Approximate values: calculated results with some random noise added.

[approximate HSE06] The E_bind (E_F = E_v + E_g/2, positive = bound) for Ta incorporated on the Hf sublattice paired with Al incorporated on the Hf sublattice (Ta_Hf–Al_Hf) in baddeleyite-type hafnium dioxide is about 0.3 eV.
Result for Y incorporated on the Zr sublattice paired with Y incorporated on the Zr sublattice (Y_Zr–Y_Zr) in tetragonal ZrSiO4 (zirconium orthosilicate) (I41/amd, tetragonal), approximate HSE06 level, E_bind (Y_Zr× + Y_Zr× → (Y_Zr-Y_Zr)×, positive = bound): 0.31 eV.
If you need the E_bind (Ca_Al′ + V_O•• → (Ca_Al-V_O)•, positive = bound) for an O vacancy paired with Ca incorporated on the Al sublattice (V_O–Ca_Al) in sapphire (aluminium oxide), approximate HSE06 gives about 2.25 eV.
Checked the approximate HSE06 E_bind (E_F = E_v + E_g/2, positive = bound) for P incorporated on the Si sublattice paired with Al incorporated on the Si sublattice (P_Si–Al_Si) in tetragonal HfSiO4 (hafnium orthosilicate) (I41/amd, tetragonal) and got about 0.58 eV.
For the E_bind (Zr_Hf× + O_i′′ → (Zr_Hf-O_i)′′, positive = bound) for the O self-interstitial paired with Zr incorporated on the Hf sublattice (O_i–Zr_Hf) in ferroelectric orthorhombic hafnium dioxide, the approximate r2SCAN value is 0.12 eV.
